Machine-learning estimates, not calculations

[ML-HSE06] HfO2 [Pca21], Mg_Hf-W_Hf pair: binding energy of the pair in charge state -8 = -1.34 eV